Compound & Space group & Theory & Remark & Result \\
\hline
CdMnO₂ & C2/m & ML-DFT (r2SCAN) & - & bulk resistivity at room temperature 39.7 μΩ cm \\
amorphous silicon lanthanum potassium zinc oxide (Si₀.₇₅La₀.₁₄K₀.₀₇Zn₀.₀₄O₁.₇₈₅) & - & ML-r2SCAN+rVV10 & a learned potential made the glass & Young's modulus (Y) 59 GPa \\